* non-crystalline InSbSe (atomic ratio In:Sb:Se = 18:23:59): ML-r2SCAN+rVV10 (remark: a learned potential made the glass) ρ 5.4 g/cc
* HgGe2 (P4/mbm): ML-r2SCAN, from the Fermi surface average plasma frequency ω_p 4.5 eV